| formula | method | remark | result |
|---|---|---|---|
| interface of KTaxNb1−xO3 (x = 0.75) with BaxPb1−xTiO3 (x = 0.5), coherently strained to (001)-oriented Sr0.5Pb0.5ZrO3 | an ML model of a dielectric-dependent hybrid with spin–orbit coupling | this method failed a lab check | Ev(KTa0.75Nb0.25O3) - Ev(Ba0.5Pb0.5TiO3) -0.48 eV |
| Ba0.5Sr0.5TiO3/Ba0.5Pb0.5TiO3 on LaScO3(001) | an ML model of a dielectric-dependent hybrid with spin–orbit coupling | this method failed a lab check | Ev(Ba0.5Sr0.5TiO3) - Ev(Ba0.5Pb0.5TiO3) -0.41 eV |
| interface of KNbxSb1−xO3 (x = 0.75) with LaScO3, coherently strained to (001)-oriented PrScO3 | an ML model of a dielectric-dependent hybrid with spin–orbit coupling | this method failed a lab check | Ev(KNb0.75Sb0.25O3) - Ev(LaScO3) -0.06 eV |
| interface of KTaO3 with SrZrxHf1−xO3 (x = 0.75), coherently strained to (001)-oriented CaZrO3 | an ML model of a dielectric-dependent hybrid with spin–orbit coupling | this method failed a lab check | Ev(KTaO3) - Ev(SrZr0.75Hf0.25O3) 0.32 eV |